Estimated by a model fitted to DFT

Task: estimate the surrogate r²SCAN result for Br_{i} diffusion in rhombohedral yttrium oxide fluoride (charge state +1).
Answer: migration barrier 1.23 eV

Task: estimate the estimated HSE result for W migration by the interstitial mechanism in InP (F-43m) (zinc-blende, charge +6).
Answer: migration barrier 2.7 eV

Task: estimate the ML-r²SCAN result for vacancy-assisted diffusion of substitutional Mn on N sites in titanium mononitride (TiN).
Answer: migration barrier 3.79 eV

Task: estimate the ML-predicted r²SCAN result for Mo_{i} diffusion in bixbyite indium sesquioxide (charge state +6).
Answer: migration barrier 1.9 eV

Q: What does surrogate r²SCAN give for B migration by the vacancy mechanism in ZnO (P63mc) (wurtzite, on Zn's site, paired with a vacancy of Zn, charge -1)?
A: The migration barrier is 2.03 eV.

Q: What does ML-r²SCAN give for Fe migration by the vacancy mechanism in TaC (Fm-3m) (rock-salt, on C's site, paired with a vacancy of C)?
A: The migration barrier is 4.23 eV.

Q: What does surrogate HSE give for vacancy-assisted diffusion of substitutional Ca on Ge sites in rutile germanium oxide (charge state -6)?
A: The migration barrier is 2.45 eV.

Task: estimate the ML-predicted r²SCAN result for Ge_{i} diffusion in rhombohedral lanthanum aluminum oxide (charge state +4).
Answer: migration barrier 2.16 eV